yeah SiP2S2 has an ML-estimated fundamental gap of 2.09 eV

Note that the room-temperature ML-estimated lattice constant c of Hf3TiO8 (P42/nmc) is 4.749 ångströms.